Estimates, from a fitted model

For each compound: ML-estimated a lattice parameter [Å]; ML-estimated melting point [K]; ML-estimated coefficient of thermal conductivity [W/(m K)]; ML-estimated bulk modulus [gigapascals]; ML-estimated volume per atom V₀ [Å³]
tetragonal Zn2SiGeAs4 (space group I-4, tetragonal), 5.578, 1200, 7.7, 73, 22
trigonal DyBeAgP2 (space group P-3m1, trigonal), 3.954, 1600, 2.95, 85, 17.6
GdNi3C (space group Pm-3m), 4.074, 1500, 10.8, 148, 12.7
tetragonal La3H5Pt (space group P4/mbm, tetragonal), 7.18, 1400, 16.6, 71, 15.9
tetragonal Ca8Mg12Ba8Tl7O39 (space group I4/mmm, tetragonal), 5.408, 1800, 1.90, 102, 14.0
BaFeF6 (space group R-3), 7.42, 870, 1.84, 48.0, 13.9
rhombohedral Co3Sn1.7In0.3S2 (space group R-3m, rhombohedral), 5.515, 1200, 2.05, 106, 15.7
rhombohedral Ce2TeI2 (space group R-3m, rhombohedral), 4.410, 1400, 2.46, 23.8, 37
rhombohedral KZn4As3 (space group R-3m, rhombohedral), 4.144, 1200, 1.74, 38.6, 22
rhombohedral NiMoF6 (space group R-3, rhombohedral), 5.064, 950, 3.38, 21.6, 12.9
cubic Sc2PdO4 (space group Fd-3m, cubic), 8.54, 2100, 7.3, 170, 11.9
K6FeBi2 (space group P-62m), 8.65, 880, 0.88, 15.1, 39
cubic AgIn1.39Ti0.61S4 (space group Fd-3m, cubic), 10.22, 1200, 0.83, 70, 21
Nd4IOs (space group F-43m), 12.00, 1300, 0.73, 47.4, 30
hexagonal Cr2GaSi (space group P63/mmc, hexagonal), 3.828, 1300, 8.2, 131, 13.3
cubic VSiP2 (space group Fm-3m, cubic), 4.949, 1500, 15.2, 114, 15.6
rhombohedral Na2Cd3Cl8 (space group R-3m, rhombohedral), 6.44, 750, 1.04, 21.2, 25
BaAl2Ga2 (space group I4/mmm), 4.505, 1300, 25.6, 53, 23
TbMn9Sn4 (space group I4/mcm), 6.83, 1300, 4.48, 77, 17.0
rhombohedral RbPdF6 (space group R-3, rhombohedral), 7.71, 570, 1.42, 20.4, 15.1
tetragonal Y2AlBrO4 (space group P4/mmm, tetragonal), 5.022, 2000, 3.89, 98, 15.1
trigonal Ba3Ta2Cd0.9Ni0.1O9 (space group P-3m1, trigonal), 5.815, 2200, 2.20, 141, 14.3
cubic ordered Hf0.2Ti0.8C (space group Fm-3m, cubic), 4.759, 3400, 34.5, 238, 11.0
tetragonal Nd26Sn9Ru8 (space group P4/mbm, tetragonal), 9.76, 1300, 1.10, 57, 28